BL SnO<sub>2</sub> / ML-r2SCAN+rVV10 (remark: this method failed a lab check) / W<sub>sep</sub>: 0.380 J/m^2
Mg2YSbSe5 (Pnma) / ML-r2SCAN / ε<sub>∞</sub>: 8.2
Ta<sub>3</sub>HfC<sub>4</sub> (#12) / ML-PBEsol / electrical resistivity at 300 K: 16.4 micro-ohm cm
Rh<sub>3</sub>Ru<sub>21</sub>Mn<sub>8</sub>Zr<sub>32</sub> (#123) / ML-r2SCAN / bare plasma frequency ω<sub>pl</sub>: 3.10 eV
AgScSe<sub>2</sub> (10-10) covered by PtCoO<sub>2</sub> (11-20) / ML-r2SCAN+rVV10 with HSE06 band edges (remark: this method failed a lab check) / barrier height Φ<sub>Bn</sub>: 0.94 eV
AuGaTaCa (#139) / ML-r2SCAN / estimated bandgap energy: 0.00 eV
Ni<sub>5</sub>TePd<sub>5</sub>RhAu<sub>6</sub> (#156) / ML-r2SCAN / formation enthalpy: -0.02 eV/atom
InCd<sub>2</sub>AgSe<sub>4</sub> (#31), (010) slab, from the bulk band edges / ML-r2SCAN+rVV10 / ionization energy: 5.81 eV
Nb3Ge on AlGaSb2(110) / ML-r2SCAN / specific interfacial energy: 0.79 J/m^2
MgSeO<sub>3</sub> (magnesium selenite) (#62) / ML-r2SCAN+rVV10 / estimated bandgap energy: 4.61 eV
C12H33F12N6NaO12Ti2 (P-1) / ML-r2SCAN+rVV10 / formation enthalpy: -1.14 eV/atom
Si<sub>2</sub>BAs (#122), interstitial F / an ML model of the study of a defect (r2SCAN, against HSE06's band edges) (remark: further charges may be stable) / mid-gap defect formation energy in the most favourable chemical-potential limit: 3.04 eV